Surrogate-model predictions

[ML-r2SCAN+rVV10] P63mc ZnO(10-10) on P-3m1 Ag2BaS2(10-11): ideal work of separation = 0.8 J/m2
[ML-r2SCAN+rVV10] orthorhombic CrB(111) covered by trigonal ZrTe₂(0001): ideal work of separation = 0.8 J/m2
[ML-r2SCAN+rVV10] rhombohedral CaGa₂As₂(112̄0) covered by cubic Pt(100) (remark: this method failed a lab check: work of separation): ideal work of separation = 3.4 J/m2
[ML-r2SCAN+rVV10] tetragonal Si₃Ge(112) [diamond structure (110)] covered by tetragonal BaTiO₃(110): ideal work of separation = 2 J/m2
[ML-r2SCAN+rVV10] rhombohedral NaTmS₂(0001) covered by orthorhombic Hf₃AlN(001) (remark: this method failed a lab check: work of separation): ideal work of separation = 1.3 J/m2
[ML-r2SCAN+rVV10] rhombohedral NaInSe₂(101̄4) covered by orthorhombic SrZrO₃(010): ideal work of separation = 1 J/m2
[ML-r2SCAN+rVV10] hexagonal Zr₅Al₃C(101̄0) covered by hexagonal Ti₃AlC₂(0001): ideal work of separation = 3.6 J/m2
[ML-r2SCAN+rVV10] orthorhombic BaTiO₃(010) covered by tetragonal CuInSe₂(110): ideal work of separation = 1 J/m2
[ML-r2SCAN+rVV10] cubic Na₂S(110) covered by orthorhombic TaB(010) (remark: this method failed a lab check: work of separation): ideal work of separation = 1.3 J/m2
[ML-r2SCAN+rVV10] tetragonal Ti₂N(110) covered by cubic ZrRh₃(111): ideal work of separation = 4.5 J/m2
[ML-r2SCAN+rVV10] hexagonal TaS₂(0001) covered by tetragonal MnPt(110): ideal work of separation = 1.7 J/m2
[ML-r2SCAN+rVV10] Pm-3m Ti3AlN(110) on P3221 SiO2(01-11) (remark: this method failed a lab check: work of separation): ideal work of separation = 2.8 J/m2